Machine-learning estimates, not calculations

Crystal, Functional, Remark, Result
Co(10-10) [P63/mmc]/MoSi2(001) [I4/mmm], ML-estimated r²SCAN+rVV10, -, separation work 3.93 J m⁻²
P6/mmm LaCu2(0001) on Pm-3m TiIr3(111), ML-estimated r²SCAN+rVV10, -, separation work 3.62 J m⁻²
MgF2(100) [P42/mnm]/CdCN2(01-12) [R-3m], ML-estimated r²SCAN+rVV10, -, separation work 0.46 J m⁻²
R-3m B13C2(01-12) on Imma BaAg2(011), ML-estimated r²SCAN+rVV10, -, separation work 2.2 J m⁻²
R-3m B6As(0001) on P212121 ZnO2H2(001), ML-estimated r²SCAN+rVV10, -, separation work 2.6 J m⁻²
TiAl(001) [P4/mmm]/Zr5Al3C(10-10) [P63/mcm], ML-estimated r²SCAN+rVV10, -, separation work 3.96 J m⁻²
P63/mmc TiSe(10-10) on Fm-3m K2SnCl6(100), ML-estimated r²SCAN+rVV10, this method failed a lab check: work of separation, separation work 0.36 J m⁻²
Hf2Ge(101) [I4/mcm]/NdGa2(10-12) [P6/mmm], ML-estimated r²SCAN+rVV10, -, separation work 2.55 J m⁻²
Au(001) on LaOCl(001) (matlockite structure), ML-estimated r²SCAN+rVV10, this method failed a lab check: a work of adhesion's change between two substrates, ideal work of separation (W_sep) 0.47 J m⁻²
ZrRh3(100) [Pm-3m]/GaAs(110) [F-43m], ML-estimated r²SCAN+rVV10, this method failed a lab check: work of separation, separation work 3.2 J m⁻²
Al(111) on Ta-terminated ε-TaN-structured TaN(0001), ML-estimated r²SCAN+rVV10, "this method has passed no lab check, and failed one on pairs that react", ideal work of separation (W_sep) 4.52 J m⁻²
Po(100) [Pm-3m]/TaN(100) [Fm-3m], ML-estimated r²SCAN+rVV10, -, separation work 1.17 J m⁻²
Fm-3m ScB12(111) on P63/mmc NiSb(0001), ML-estimated r²SCAN+rVV10, -, separation work 4.12 J m⁻²
Fm-3m LaMg3(111) on P63/mmc Cr2AlC(0001), ML-estimated r²SCAN+rVV10, -, separation work 2.98 J m⁻²
MnIr(110) [P4/mmm]/LuS(100) [Fm-3m], ML-estimated r²SCAN+rVV10, -, separation work 2.9 J m⁻²
I4/mcm W2B(001) on Pm-3m MgAu(111), ML-estimated r²SCAN+rVV10, -, separation work 3.22 J m⁻²
Fm-3m LaTe(100) on R-3m AgInO2(01-12), ML-estimated r²SCAN+rVV10, this method failed a lab check: work of separation, separation work 2.01 J m⁻²
CoAl(110) on ZnF2(100), ML-estimated r²SCAN+rVV10, "this method has passed no lab check, and failed one on pairs that react", ideal work of separation (W_sep) 0.9 J m⁻²
ErAs(100) [Fm-3m]/Cu(110) [Fm-3m], ML-estimated r²SCAN+rVV10, -, separation work 1.95 J m⁻²
F-43m YNiBi(100) on Fm-3m MgO(100), ML-estimated r²SCAN+rVV10, -, separation work 0.8 J m⁻²
Nb(110) [Im-3m]/Pt3Ge(211) [I4/mcm], ML-estimated r²SCAN+rVV10, -, separation work 4.73 J m⁻²
Ta2B(001) [I4/mcm]/SnF4(001) [I4/mmm], ML-estimated r²SCAN+rVV10, this method failed a lab check: work of separation, separation work 3.25 J m⁻²
Mo3B2(110) [P4/mbm]/PdCoO2(01-12) [R-3m], ML-estimated r²SCAN+rVV10, -, separation work 3.8 J m⁻²
R-3m Bi2Se3(0001) on R-3m KLaO2(10-14), ML-estimated r²SCAN+rVV10, -, separation work 0.41 J m⁻²